## InGaSb₂ in P4̄m2, #115, at T = 300 K
ML-r²SCAN+rVV10 results
lattice thermal conductivity along the c axis: 13.2 W/(m K)